SiAs4S8 [F-43m], temperature: 300 | ML-r2SCAN+rVV10 | mean lattice thermal conductivity with one isotope of each element at 300 K by the Boltzmann equation in r2SCAN 1.30 W/(m K)
Mg5OS4 [R3m], point defect S_Mg, at the chemical potential limit most favorable to the defect | ML-r2SCAN+rVV10 with HSE06 band edges (remark: further charges may be stable) | formation energy with Fermi level in mid gap 2.96 eV